Properties predicted by machine learning for real and hypothetical materials (not first-principles results).

* hexagonal Sc2O2S(0001)/cubic Ga(100): ML-r²SCAN+rVV10 interfacial dipole -0.72 eV